Rough figures, taken from calculations and perturbed at random

Within approximate r2SCAN, Ga migration by the vacancy mechanism in YOF in R-3m (rhombohedral, on Y's site, paired with a vacancy of Y, charge -3) is found to have a (0 0 1) in-plane migration barrier of 3.73 eV.
S diffusing interstitially in tetragonal strontium titanate (q = 0) was studied in approximate r2SCAN, where its migration barrier in all three dimensions equals 0.61 eV.
Vacancy-assisted diffusion of substitutional Zn on Sc sites in bixbyite scandium oxide (q = -4) was studied in approximate r2SCAN (remark: The guest and the vacancy have formal charges of one sign, so they may repel, and be kept together only by the definition), where its migration barrier in all three dimensions equals 2.28 eV.
Sb diffusing interstitially in hexagonal lanthanum oxide (q = +5) was studied in approximate r2SCAN, where its (0 0 1) in-plane migration barrier equals 1.75 eV.
Si diffusing interstitially in wurtzite beryllium oxide (q = 0) was studied in approximate r2SCAN (remark: The test that the top is a first-order saddle didn't settle), where its (0 0 1) in-plane migration barrier equals 0.03 eV.
Within approximate r2SCAN, Na diffusing interstitially in zinc-blende indium phosphide (q = +1) is found to have a migration barrier in all three dimensions of 1.18 eV.
He diffusing interstitially in fcc rhodium was studied in approximate r2SCAN, where its migration barrier in all three dimensions equals 0.83 eV.
C diffusing interstitially in cuprite cuprous oxide (q = 0) was studied in approximate r2SCAN (remark: In r2SCAN the search met a form with two or more host atoms on other elements' sites, 1.3 eV under the path's top), where its migration barrier in all three dimensions equals 0.83 eV.
Within approximate HSE06, Na diffusing interstitially in 3C-silicon carbide (q = +1) is found to have a migration barrier in all three dimensions of 1.93 eV.
Sn diffusing interstitially in garnet YAG (q = +2) was studied in approximate HSE06, where its migration barrier in all three dimensions equals 0.47 eV.
Within approximate r2SCAN, F diffusing interstitially in hcp cobalt is found to have a migration barrier in all three dimensions of 0.58 eV.
Cr migration by the interstitial mechanism in C in Fd-3m (diamond-cubic, charge 0) was studied in approximate r2SCAN (remark: At the highest saddle the closed shell isn't the lowest electronic state), where its migration barrier in all three dimensions equals 2.99 eV.
H diffusing interstitially in α-quartz silica (q = +1) was studied in approximate HSE06, where its migration barrier along [0 0 1] equals 0.35 eV.
Vacancy-assisted diffusion of substitutional Au on Ir sites in fcc iridium was studied in approximate r2SCAN, where its migration barrier in all three dimensions equals 2.75 eV.
Cl migration by the vacancy mechanism in GeO2 in P3121 (α-quartz, on O's site, paired with a vacancy of O, charge +1) was studied in approximate HSE06, where its migration barrier along [0 0 1] equals 3.91 eV.
Within approximate HSE06, F migration by the vacancy mechanism in SnO in P4/nmm (tetragonal, on O's site, paired with a vacancy of O, charge +1) is found to have a (0 0 1) in-plane migration barrier of 1.73 eV.
F diffusing interstitially in diamond-cubic germanium (q = -1) was studied in approximate HSE06, where its migration barrier in all three dimensions equals 0.68 eV.
Within approximate r2SCAN, vanadium diffusing interstitially in zinc-blende boron arsenide (q = +1, unpaired electrons: 2) is found to have a migration barrier in all three dimensions of 2.83 eV.
W diffusing interstitially in corundum alumina (q = +2, unpaired electrons: 2) was studied in approximate HSE06 (remark: 1 of the search's elastic bands or relaxations gave no result, which could hide a lower path), where its migration barrier along [0 0 1] equals 3.88 eV.
H diffusing interstitially in hexagonal boron nitride (q = +1) was studied in approximate HSE06, where its (0 0 1) in-plane migration barrier equals 0.83 eV.
F diffusing interstitially in rock-salt magnesium oxide (q = +1) was studied in approximate r2SCAN (remark: At the highest saddle the closed shell isn't the lowest electronic state), where its migration barrier in all three dimensions equals 2.36 eV.
Within approximate r2SCAN, Ga migration by the vacancy mechanism in TiC in Fm-3m (rock-salt, on Ti's site, paired with a vacancy of Ti) (remark: The search reached its limit of time before it had tried every likely hop, so a lower path is likelier than usual; In r2SCAN the search met a form with two or more host atoms on other elements' sites, 3.9 eV under the path's top; The C atoms round a vacancy of Ti can bond to each other in many ways, of which a search meets only some) is found to have a migration barrier in all three dimensions of 7.02 eV.
Li diffusing interstitially in zinc-blende gallium phosphide (q = +1) was studied in approximate HSE06, where its migration barrier in all three dimensions equals 0.81 eV.